# Neural-network predictions

Crystal	Functional	Remark	Mean coordination
melt-quenched amorphous W<sub>0.26</sub>Sb<sub>0.46</sub>S<sub>0.28</sub>	ML-r2SCAN+rVV10	a learned potential made the glass	5.1